Machine-learning estimates for real and hypothetical materials

cubic ThN (110) contact to orthorhombic Ba3P4 (110), fit 3 by ML-r2SCAN+rVV10 with HSE06 band edges (remark: this method failed a lab check) → electron barrier 0.15 eV
orthorhombic NiSi (001) contact to tetragonal HfO2 (101) by ML-r2SCAN+rVV10 with HSE06 band edges (remark: this method failed a lab check) → electron barrier 1.99 eV
I4/mcm Fe2B(101) on F-43m BeS(110) by ML-r2SCAN+rVV10 with HSE06 band edges (remark: this method failed a lab check) → electron barrier 1.64 eV
cubic Pb (100) contact to hexagonal BaAgP (10-10) by ML-r2SCAN+rVV10 with HSE06 band edges (remark: this method failed a lab check) → electron barrier 0.64 eV
I4/mmm In(101) on Fm-3m SrS(100) by ML-r2SCAN+rVV10 with HSE06 band edges (remark: this method failed a lab check) → electron barrier 1.04 eV
orthorhombic Hf3AlN (001) contact to orthorhombic SrSnO3 (010) by ML-r2SCAN+rVV10 with HSE06 band edges (remark: this method failed a lab check) → electron barrier -0.26 eV
I-4 Ni3P(101) on I4/mmm Ba4Sb2O(001) by ML-r2SCAN+rVV10 with HSE06 band edges (remark: this method failed a lab check) → electron barrier 0.39 eV
orthorhombic Pd3S (001) contact to cubic ZrCoBi (110) by ML-r2SCAN+rVV10 with HSE06 band edges (remark: this method failed a lab check) → electron barrier 0.63 eV